1. TiSi$_{2}$(111) (C49 type) covered by Rh(111): ML-r2SCAN+rVV10 (remark: this method failed a lab check) interfacial work of separation 4.64 J/m2